Neural-network predictions for materials that may not exist:

compound & method & remark & W_sep (unrelaxed) [J/m^2] \\
\hline
crystalline NiPt on top of a-ZrO2, interfacial oxygen 4.5 nm⁻² & ML-r²SCAN & a learned potential made the glass & 2.06 \\
largely disordered HfRu on amorphous Al2O3 with 2 O/nm² between them & ML-r²SCAN & a learned potential made the glass & 3.69 \\
GaOs on top of a-HfO2 & ML-r²SCAN & a learned potential made the glass & 1.06 \\
Ta3Mn on amorphous Al2O3 with 2 O/nm² between them & ML-r²SCAN & a learned potential made the glass & 2.62 \\
La3Pd on top of a-ZrO2 & ML-r²SCAN & a learned potential made the glass & 3.83 \\
Ni3Au on top of a-HfO2 & ML-r²SCAN & a learned potential made the glass & 1.30 \\
Ni3Al on top of a-Al2O3, interfacial oxygen 7 nm⁻² & ML-r²SCAN & a learned potential made the glass & 3.05 \\
Ir3In on amorphous ZrO2 & ML-r²SCAN & a learned potential made the glass & 1.16 \\
ZnSi on top of a-Al2O3 & ML-r²SCAN & a learned potential made the glass & 1.17 \\
crystalline Pb on amorphous HfSiO4 with 2 O/nm² between them & ML-r²SCAN & a learned potential made the glass & 1.18 \\
WSi3 on amorphous HfO2 & ML-r²SCAN & a learned potential made the glass & 1.74 \\
crystalline TaC on top of a-Al2O3 & ML-r²SCAN & a learned potential made the glass & 1.45 \\
crystalline HfWC2 on top of a-HfSiO4 & ML-r²SCAN & a learned potential made the glass & 1.34 \\
V3Pt on top of a-ZrO2, interfacial oxygen 4.5 nm⁻² & ML-r²SCAN & a learned potential made the glass & 3.58 \\
Cr3Ta on top of a-ZrO2, interfacial oxygen 7 nm⁻² & ML-r²SCAN & a learned potential made the glass & 3.02 \\
AlNi on amorphous SiO2 & ML-r²SCAN & a learned potential made the glass & 0.60 \\